Estimates for ideal, clean interfaces

We ran estimated r2SCAN+rVV10 on an Ir(111)/MgAl$_2$O$_4$(001) (spinel type) stack (remark: this method failed a lab check: a work of adhesion's change between two substrates) and found that its work of separation is 0.9 J/m².
We ran estimated r2SCAN+rVV10 on Pm-3m BaSnO3(100) on P-4m2 AlInAs2(100) [zincblende (110)] and found that its work of separation is 1.57 J/m².